Estimated by a model fitted to DFT

Formula & System & Theory & Result \\
\hline
bixbyite In2O3 & single O atom replacing In adjacent to Be on the In sublattice & ML-predicted HSE06 & stabilization energy of the pair in Be_In(-1) + O_In(0) → Be_In–O_In(-1) 0.62 eV \\
β-Ga2O3 & complex of Li substituting for Ga and Mn at a Ga site & ML-HSE06 & binding energy (positive if they attract) (Li_Ga(+1) + Mn_Ga(+1) → Li_Ga–Mn_Ga(+2)) 0.3 eV \\
monoclinic HfO2 & S_O-Co_i pair & ML-predicted HSE06 & binding energy when E_F lies at the conduction band's bottom 0.59 eV \\
α-Al2O3 & first-neighbour pair formed by Cl occupying one O site and Ni at a site normally held by Al & ML-HSE06 & binding energy (positive if they attract) (between neutral defects) 7.17 eV \\